Estimated by a model fitted to DFT

{"compound": "I4/mmm MoSi2(110) on Cc Cu2SiSe3(010)", "method": "ML-predicted r2SCAN+rVV10", "remark": "this method failed a lab check: work of separation", "W_sep [J m-2]": 1.48}
{"compound": "hexagonal C(0001) grown on TiRu(110)", "method": "ML-predicted r2SCAN+rVV10", "W_sep [J m-2]": 1.26}
{"compound": "Pd16S7(110) grown on HoNiSb(110)", "method": "ML-predicted r2SCAN+rVV10", "remark": "this method failed a lab check: work of separation", "W_sep [J m-2]": 2.77}
{"compound": "NdGa2(0001) grown on SiSe2(100)", "method": "ML-predicted r2SCAN+rVV10", "remark": "this method failed a lab check: work of separation", "W_sep [J m-2]": 1.62}
{"compound": "SnO2(100) grown on KMgF3(110)", "method": "ML-predicted r2SCAN+rVV10", "W_sep [J m-2]": 1.55}
{"compound": "hexagonal La(0001) grown on GaF3(0001)", "method": "ML-predicted r2SCAN+rVV10", "remark": "this method failed a lab check: work of separation", "W_sep [J m-2]": 3.27}
{"compound": "Y3TaO7(110) grown on YI3(0001)", "method": "ML-predicted r2SCAN+rVV10", "W_sep [J m-2]": 0.33}
{"compound": "Tm(0001) grown on Ta2GaC(0001)", "method": "ML-predicted r2SCAN+rVV10", "W_sep [J m-2]": 3.77}
{"compound": "Pbcn W2C(010) on I4/mmm TiH2(101)", "method": "ML-predicted r2SCAN+rVV10", "W_sep [J m-2]": 3.63}
{"compound": "Cu(001)/B-ended Ta2B(001) (CuAl2 type)", "method": "ML-predicted r2SCAN+rVV10", "remark": "this method has passed no lab check, and failed one on pairs that react", "W_sep [J m-2]": 3.86}
{"compound": "MgB9N(0001) grown on GdGaO3(110)", "method": "ML-predicted r2SCAN+rVV10", "W_sep [J m-2]": 2.09}
{"compound": "ZrRu(110) grown on InGaP2(112) [zincblende (110)]", "method": "ML-predicted r2SCAN+rVV10", "remark": "this method failed a lab check: work of separation", "W_sep [J m-2]": 2.8}
{"compound": "Pt(111)/BiOCl(001) (matlockite type)", "method": "ML-predicted r2SCAN+rVV10", "remark": "this method failed a lab check: a work of adhesion's change between two substrates", "W_sep [J m-2]": 0.47}
{"compound": "Ti(0001)/HfO2(210) (polar orthorhombic hafnia structure)", "method": "ML-predicted r2SCAN+rVV10", "remark": "this method failed a lab check: a work of adhesion's change between two substrates", "W_sep [J m-2]": 2.51}
{"compound": "P-31m CdAs2O6(10-10) on P212121 ZnO2H2(101)", "method": "ML-predicted r2SCAN+rVV10", "W_sep [J m-2]": 0.97}
{"compound": "TiGe2(010) grown on Nd(0001)", "method": "ML-predicted r2SCAN+rVV10", "W_sep [J m-2]": 2.41}
{"compound": "TiGe2(010) grown on YI3(0001)", "method": "ML-predicted r2SCAN+rVV10", "remark": "this method failed a lab check: work of separation", "W_sep [J m-2]": 0.27}
{"compound": "TbHg(111) grown on ThN(100)", "method": "ML-predicted r2SCAN+rVV10", "W_sep [J m-2]": 2.02}
{"compound": "Ta5B6(010) grown on PdGa(100)", "method": "ML-predicted r2SCAN+rVV10", "W_sep [J m-2]": 3.34}
{"compound": "I4/mmm Pr2O2Te(103) on R-3m RbTbS2(10-14)", "method": "ML-predicted r2SCAN+rVV10", "W_sep [J m-2]": 1.05}
{"compound": "LiPd(0001) grown on Sb2Te3(0001)", "method": "ML-predicted r2SCAN+rVV10", "remark": "this method failed a lab check: work of separation", "W_sep [J m-2]": 1.48}
{"compound": "Rb2PtCl6(111) grown on RbDyS2(0001)", "method": "ML-predicted r2SCAN+rVV10", "W_sep [J m-2]": 0.35}
{"compound": "PdTe(10-10) grown on SrSn(010)", "method": "ML-predicted r2SCAN+rVV10", "W_sep [J m-2]": 1.07}
{"compound": "MoB(001) grown on Mo2B(101)", "method": "ML-predicted r2SCAN+rVV10", "W_sep [J m-2]": 5.16}